Predictions of a model fitted to DFT for real and hypothetical materials:

When intermetallic Zr₂Rh₂Al [Immm, orthorhombic] is calculated with ML-DFT (r2SCAN), the predicted bandgap is 0.00 eV. We ran ML-DFT (r2SCAN) on the (100) surface of TiRhSb [P42/mmc] and found that its surface energy per unit area is 1.68 J m⁻². We ran ML-HSE06 + spin-orbit coupling on the junction between In₀.₆₈₇₅Ga₀.₃₁₂₅As and In₀.₃₁₂₅Al₀.₆₈₇₅As₀.₃₁₂₅Sb₀.₆₈₇₅ (substrate: AlAs(110)) (remark: this method failed a lab check) and found that its conduction band offset (second layer relative to the first layer) is 0.39 eV. We ran ML-hybrid DFT (HSE06) on a calcium monoaluminate(111) slab [Fd3̄m, cubic] (from the bulk band edges) and found that its VBM depth below vacuum is 4.14 eV.